Rough figures, taken from calculations and perturbed at random.

The transition level above valence band (+3/+1) that approximate PBE0 assigns to the F-C pair (F_{O}–C_{O}) in ordered Hf₀.₅Zr₀.₅O₂ (Pc, monoclinic, long-range-ordered alloy) is 3.02 eV.
[approximate HSE06] The binding energy (positive if they attract) (between neutral defects) for the P-Ga pair (P_{Si}–Ga_{Si}) in low quartz (silicon(IV) oxide) is about 6.4 eV.
Estimated conduction offset (film less substrate) for cubic ZnSe(110) deposited on orthorhombic RbO(011) (approximate r2SCAN+rVV10 with HSE06 band edges): -3.46 eV.
We consider B on C's site next to P on C's site in 4H-SiC (P63mc), for which the approximate r2SCAN binding energy (positive if they attract) (B_C(0) + P_C(+1) → B_C–P_C(+1)) is 0.29 eV.
